Estimates, from a fitted model

For each compound: ML-estimated average atomic volume [Å³]; ML-estimated thermal conductivity [W/(m K)]; ML-estimated bulk modulus B [GPa]; ML-estimated Debye temperature Θ_D [kelvins]
TbP3H2N9O5: 13.47, 3.08, 30.8, 360
NdBe: 21.5, 14.4, 52, 280
SrYbGe2Al2O2N5: 12.86, 4.73, 130, 500
ScH7C6Br4N (P21/c): 15.77, 1.93, 10.2, 190
HgGe2BS2N3: 17.20, 2.99, 56, 290
K2SnHgS4: 26.1, 0.82, 22.1, 180
HfCd3S2Br6: 27.9, 0.60, 23.6, 150
Sr3InB: 32.9, 1.93, 33.3, 210
ScCd2SbO6: 12.20, 4.80, 166, 450
Li5B2P3O13: 9.78, 3.57, 70, 650
Zr3P0.08Sb0.92: 22.2, 3.42, 108, 230
Y2Rh2Pb (P4/mbm): 21.3, 19.0, 97, 220
LaMn2AsN: 16.65, 3.32, 92, 320
Cu6CoMn6N2FO2: 12.01, 8.0, 118, 360
MgCd3STe3: 30.9, 1.50, 44.7, 180
PH8N4Br: 10.83, 1.78, 17.1, 290
Cs7H5NbO2: 28.7, 0.86, 12.8, 130
RbSr2H3O: 19.03, 1.55, 30.2, 290
Y2Co2SiC: 16.38, 4.46, 124, 390
Ba3Mg0.97Nb2Ni0.03O9: 13.61, 2.55, 137, 460
LaCo2HCl2F16: 14.61, 0.97, 19.1, 220
Tl(RhS)2: 18.75, 6.5, 62, 210
KZr2InO6: 13.81, 4.27, 137, 490
La5C2I9: 36.7, 0.90, 23.8, 140
NiH2Se2O8: 11.73, 2.50, 40.8, 350
Hf4NbCrGa24P15: 17.89, 3.23, 94, 330
NaBi(GeO3)2: 13.77, 1.72, 65, 340
LaPbI4: 42.1, 0.456, 17.3, 110
Na2MoCuSeO7: 13.65, 1.63, 43.8, 320
PH14C5S2N2O7: 9.80, 1.26, 14.1, 300
Na3CeSb2: 29.0, 1.39, 31.9, 230
FeSe8Br2: 27.5, 1.09, 16.3, 160